Properties predicted by machine learning for known or invented materials

[ML-r2SCAN] PdAu2Se4 [C2/m]: localised surface plasmon Q factor (−ε1/ε2) for 633 nm light = 0.5
[ML-r2SCAN] LiLa3Mg4Al3Ir8 [P1]: localised surface plasmon Q factor (−ε1/ε2) for 633 nm light = 0.1